Calculated results with some random noise added

monoclinic HfO2, Ca on Hf's site next to Sr on Hf's site | approximate HSE06 (remark: the host may rearrange around Ca_Hf–Sr_Hf(0); the host may rearrange around Ca_Hf–Sr_Hf(-1)) | transition level above valence band (0/-1) 1.03 eV